compound  symmetry  functional  remark  result
Pm-3m PrB6(111) on Pm-3m KMgF3(110)  -  ML-r2SCAN+rVV10 with HSE06 band edges  this method failed a lab check; 4f levels left out  Schottky barrier to the conduction band 2.72 eV
BeLiN(100) surface  P4/nmm, no. 129  ML-DFT (r2SCAN)  -  IP 3.49 eV
TiAl on CdS(0001)  -  ML-DFT (r2SCAN)  -  interfacial energy γ -0.45 J m-2
V2Ni2RaO8  R-3, no. 148  ML-r2SCAN+U  -  hole effective mass mh* 4.1 m_e
orthorhombic Cs2Se3(010)/hexagonal CdSe(10-10) stack  -  ML-r2SCAN+rVV10 with HSE06 band edges  -  valence-band edge of the film above that of the substrate 0.41 eV
Fe solute in Cu at 850 K  -  ML-DFT (r2SCAN)  -  ΔG_seg (bulk → GB) -0.15 eV
Ta2Mg3S8  P2/m, no. 10  ML-r2SCAN+rVV10  -  hole effective mass mh* 1.05 m_e
monoclinic Ga4GeO8(20-1)/TiF3(111) [Fm-3m] stack  -  ML-r2SCAN+rVV10 with HSE06 band edges  -  valence-band edge of the film above that of the substrate -2.22 eV